Neural-network predictions (not calculations):

Q: What does ML-r2SCAN with HSE06 band edges give for Hf vacancy in BaHf6N9 (P-1) (in the growth that favours it most) (remark: further charges may be stable)?
A: The defect formation energy at mid-gap is 5.21 eV.